A fitted model's guesses for possibly hypothetical materials (not first-principles results)

With ML-r²SCAN+rVV10, we obtain for amorphous niobium aluminum oxide (Al/(Nb+Al) = 0.1) (remark: a learned potential made the glass) a density of 4.06 g/cm³.

With ML-r²SCAN+rVV10, we obtain for amorphous Ge25Se62P13 (remark: a learned potential made the glass) a density of 3.96 g/cm³.

Calculations on amorphous Ge–Te–Se (24 at.% Ge, 26 at.% Te and 50 at.% Se) with ML-r²SCAN+rVV10 (remark: a learned potential made the glass) yield a density of 4.60 g/cm³.

Calculations on amorphous BaBTiOx (Ba:B:Ti = 63:22:15) with ML-r²SCAN+rVV10 (remark: a learned potential made the glass) yield a density of 4.85 g/cm³.

With ML-r²SCAN+rVV10, we obtain for amorphous Si-Al-B-O-N (cation ratio Si:Al:B = 37:35:28, N/(N+O) = 0.36) (remark: a learned potential made the glass) a density of 2.64 g/cm³.

With ML-r²SCAN+rVV10, we obtain for amorphous YSiZnWOx (Y:Si:Zn:W = 36:27:22:15) (remark: a learned potential made the glass) a density of 4.95 g/cm³.

Calculations on amorphous Hf-K-Ta-O-N (cation ratio Hf:K:Ta = 53:35:12, N/(N+O) = 0.22) with ML-r²SCAN+rVV10 (remark: a learned potential made the glass) yield a density of 7.35 g/cm³.

Calculations on amorphous hafnium bismuth zirconium oxide (Bi/(Hf+Bi+Zr) = 0.07, Zr/(Hf+Bi+Zr) = 0.03) with ML-r²SCAN+rVV10 (remark: a learned potential made the glass) yield a density of 9.38 g/cm³.

Calculations on amorphous TaSiOx (Ta:Si = 72:28) with ML-r²SCAN+rVV10 (remark: a learned potential made the glass) yield a density of 6.02 g/cm³.

With ML-r²SCAN+rVV10, we obtain for amorphous Sb52Ga4Ge6Te38 (remark: a learned potential made the glass) a density of 5.92 g/cm³.

With ML-r²SCAN+rVV10, we obtain for amorphous Al-Hf-O-N (cation ratio Al:Hf = 81:19, N/(N+O) = 0.39) (remark: a learned potential made the glass) a density of 4.77 g/cm³.

Calculations on amorphous Hf-Al-O-N (cation ratio Hf:Al = 88:12, N/(N+O) = 0.07) with ML-r²SCAN+rVV10 (remark: a learned potential made the glass) yield a density of 9.07 g/cm³.